{"formula": "melt-quenched amorphous indium-germanium-tellurium-selenium (9 at.% In, 19 at.% Ge, 46 at.% Te and 26 at.% Se)", "xc": "ML-r2SCAN+rVV10", "remark": "a learned potential made the glass", "Young's modulus E [GPa]": 20.7}
{"formula": "melt-quenched amorphous strontium-nitrogen (76 at.% Sr and 24 at.% N, ρ = 2.615 g/cm³)", "xc": "ML-r2SCAN+rVV10", "remark": "a learned potential made the glass", "Young's modulus E [GPa]": 39.2}
{"formula": "amorphous B52Si25N11C12 at 2.394 g/cm³", "xc": "ML-r2SCAN+rVV10", "remark": "a learned potential made the glass", "Young's modulus E [GPa]": 207}
{"formula": "amorphous Si72Te28", "xc": "ML-r2SCAN+rVV10", "remark": "a learned potential made the glass", "Young's modulus E [GPa]": 53}